At the ML-hybrid DFT (HSE06) level, Y2MnO4(TmO4) (I-4m2) (remark: 4f levels left out) shows an estimated band gap of 2.4 eV.
At the ML-hybrid DFT (HSE06) level, Pt2YSe6 (C2/m) shows an estimated band gap of 0.0 eV.
At the ML-hybrid DFT (HSE06) level, ZrSe2I2 (C2/m) shows an estimated band gap of 1.8 eV.
According to ML-hybrid DFT (HSE06), KSi2AgSe2S4 (P1) has an estimated band gap of 2.4 eV.
At the ML-hybrid DFT (HSE06) level, Cs2PtI4Cl2 (C2/m) shows an estimated band gap of 1.4 eV.
According to ML-hybrid DFT (HSE06), Cu2O(VO4) (Pnnm) has an estimated band gap of 1.4 eV.
At the ML-hybrid DFT (HSE06) level, wadeite-type Rb2SnSi3O9 shows an estimated band gap of 6.0 eV.
At the ML model of an optimally tuned hybrid with spin-orbit coupling level, MgSe (F-43m) shows an estimated band gap of 4.6 eV.
At the ML-hybrid DFT (HSE06) level, Ba3Ca5AcSb7 (R-3c) shows an estimated band gap of 1.0 eV.
At the ML-HSE06 with spin-orbit coupling level, Hf4MoIr3 (I4/mmm) shows an estimated band gap of 0.0 eV.
According to ML-G0W0 with spin-orbit coupling, Mg4Cd8Zn4OS15 (P1) has an estimated band gap of 3.0 eV.
At the ML-hybrid DFT (HSE06) level, Cs2Ag2SrCl6 (C2/m) shows an estimated band gap of 4.4 eV.